Machine-learning estimates, not calculations

1. NiSi2 (110) on BaS (100): ML-estimated r²SCAN+rVV10 (remark: this method failed a lab check: work of separation) interfacial work of separation 0.6 J/m²
2. P-62m CaP(10-10) on P-3m1 Sm2O2S(01-11): ML-estimated r²SCAN+rVV10 interfacial work of separation 0.96 J/m²
3. NbSe2 (0001) on Ir3Si4 (100): ML-estimated r²SCAN+rVV10 interfacial work of separation 1.2 J/m²
4. DyH2 (110) on SrS2 (001): ML-estimated r²SCAN+rVV10 (remark: this method failed a lab check: work of separation) interfacial work of separation 1.68 J/m²